Q: What does ML-r2SCAN+rVV10 give for cubic MgAg(100) on tetragonal Ga2AsP(100) [zincblende (110)], coincidence cell 2?
A: The interfacial dipole energy is -0.88 eV.

Q: What does ML-r2SCAN meta-GGA give for hexagonal Ba3SrAl9Pd11 [P6/mmm, no. 191]?
A: The product of electrical resistivity ρ and carrier mean free path λ is 18.5 ×10⁻¹⁶ Ω m².

Task: estimate the ML-r2SCAN+rVV10 result for triclinic Sr2Sc2TiTlS9 [P-1, no. 2].
Answer: predicted lowest direct bandgap 0.72 eV

Task: estimate the ML-r2SCAN meta-GGA result for tetragonal Sc2WFeRu4B2 [P4/mbm, no. 127].
Answer: absolute spin polarisation at the Fermi level 0.3 %